Surrogate-model predictions

cubic LaAlO3 (110) with a γ-AgI (110) overlayer / estimated r²SCAN+rVV10 / work of separation 0.48 J/m²
hexagonal YB2 (10-10) with a ZrSi2-type HfGe2 (021) overlayer / estimated r²SCAN+rVV10 / work of separation 3.37 J/m²
rhombohedral NaYS2 (0001) with a trigonal Co2AlSi2 (0001) overlayer / estimated r²SCAN+rVV10 (remark: this method failed a lab check: work of separation) / work of separation 0.55 J/m²
CsCl-type TmTl (110) with a trigonal Ni2In3 (10-10) overlayer / estimated r²SCAN+rVV10 / work of separation 2.2 J/m²